Surrogate-model predictions

surrogate HSE gives a vacant O site paired with As at the Hf position in monoclinic hafnium(IV) oxide (remark: shallow levels aren't counted) an E(1+/3+) - E_VBM of 2.54 eV.